None of the values below was calculated or measured; each is a machine-learned estimate of what the named method would yield. Some random noise has been added.

System: the Cu_i defect at the Si(110) face beneath a layer of PtGe2 (CaCl2 type) (remark: an idealized interface); functional: surrogate r2SCAN; bulk-to-interface transfer energy (dopant energy at the best interface site minus that in the semiconductor): -1.5 eV.
With exchange and correlation described by surrogate r2SCAN, the interface segregation energy for substitutional B on the Ge site located at the Ge(001)/Sb (arsenic type) boundary (remark: an idealized interface) is about -1.0 eV.
Question: For substitutional Al on the Si site at the junction of Mn5Ge3 and SiGe(110) (remark: an idealized interface), what is the dopant segregation energy in surrogate r2SCAN? Answer: -1.1 eV.
The surrogate r2SCAN functional places the bulk-to-interface transfer energy (dopant energy at the best interface site minus that in the semiconductor) for one Be atom in place of a host Si atom at the boundary between Si(111) and a film of ScSi (CrB type) (remark: an idealized interface) at -1.3 eV.
If surrogate r2SCAN is used for substitutional S in the interfacial region of PtZn/Si(001) (remark: an idealized interface), the resulting dopant segregation energy (positive if the dopant prefers the semiconductor interior to every interface site) is about -2.1 eV.
The predicted bulk-to-interface transfer energy (dopant energy at the best interface site minus that in the semiconductor) for the Pd_i defect at the plane of contact between HfGa3 and Si(110) (remark: an idealized interface), using surrogate r2SCAN, is -2.2 eV.
Estimated segregation energy (dopant energy at the best interface site minus that inside the semiconductor) for S occupying one Si site at the interface of Si(111) with an overlayer of Er5Si3 (remark: an idealized interface) (surrogate r2SCAN): -4.66 eV.
Based on surrogate r2SCAN, the segregation energy (negative when the best interface site is more stable than a site inside the semiconductor) for an extra Ti atom between lattice sites at an interface site in the PtIn2/Si(111) stack (remark: an idealized interface) is estimated at -1.9 eV.
Method: surrogate r2SCAN; property: interface segregation energy (lowest-energy interface site minus semiconductor bulk site); structure: the NiSi2/Ge(111) interface with an extra Mo atom between lattice sites (remark: an idealized interface); value: -4.0 eV.
With the surrogate r2SCAN functional, the best-site segregation energy for one B atom in an interstitial position at the interface of RhSi on SiGe(001) (remark: an idealized interface) works out to about -3.5 eV.
Question: For an interstitial Cl atom at the boundary between Si(001) and a film of La5Si3 (relaxed from COD 1531377) (remark: an idealized interface), what is the best-site segregation energy in surrogate r2SCAN? Answer: -5.14 eV.
Property: segregation energy (negative when the best interface site is more stable than a site inside the semiconductor); system: an interstitial C atom placed at the LaSi2 (ThSi2 type)-on-Ge(001) interface (remark: an idealized interface); surrogate r2SCAN value: -2.36 eV.
The surrogate r2SCAN value of the bulk-to-interface segregation energy for substitutional Bi at the interface that Si(111) forms with Ta2Co (relaxed from COD 1524529) (remark: an idealized interface) is -1.24 eV.
